Estimated by a model fitted to DFT

* orthorhombic V2C(010)/α-W(110) interface: ML-estimated r2SCAN+rVV10 work of separation 5.2 J/m^2
* cubic HfW2(100)/tetragonal Mn2Au(001) interface: ML-estimated r2SCAN+rVV10 work of separation 4.5 J/m^2
* trigonal Sm2O2S(01-11)/α-CdP2(100) interface: ML-estimated r2SCAN+rVV10 work of separation 0.5 J/m^2
* hexagonal ZrB2(0001)/trigonal Pr2O2S(0001) interface: ML-estimated r2SCAN+rVV10 (remark: this method failed a lab check: work of separation) work of separation 1.9 J/m^2
* tetragonal Rb2HgO2(110)/tetragonal KInTe2(100) interface: ML-estimated r2SCAN+rVV10 work of separation 0.2 J/m^2
* cubic AcH2(111)/rock-salt MgO(100) interface: ML-estimated r2SCAN+rVV10 (remark: this method failed a lab check: work of separation) work of separation 0.4 J/m^2
* pyrite-type PdSb2(100)/trigonal TiSe2(0001) interface: ML-estimated r2SCAN+rVV10 work of separation 0.4 J/m^2
* hexagonal Sc5Si3(10-10)/trigonal La2O2S(01-11) interface: ML-estimated r2SCAN+rVV10 (remark: this method failed a lab check: work of separation) work of separation 1.5 J/m^2
* zircon-type HfSiO4(110)/hexagonal MoTe2(0001) interface: ML-estimated r2SCAN+rVV10 work of separation 0.3 J/m^2
* cubic NiMnSb(110)/orthorhombic Sc2Te3(001) interface: ML-estimated r2SCAN+rVV10 (remark: this method failed a lab check: work of separation) work of separation 1.4 J/m^2
* hexagonal Hf5Si3(10-10)/cubic LaH2(110) interface: ML-estimated r2SCAN+rVV10 work of separation 1.9 J/m^2
* pyrite-type PdSb2(100)/A15 Cr3Si(100) interface: ML-estimated r2SCAN+rVV10 work of separation 2.6 J/m^2